formula  symmetry  functional  estimated least direct gap [eV]
Mg2MnAsO6  P1  ML-DFT-HSE06  3.0
Fe3ScO4  P21/c  ML-DFT-HSE06  1.8
KMgAsO4  Pna21  ML-DFT-HSE06  5.8
MgBi2Se4  Imma  ML-DFT-r2SCAN  1.2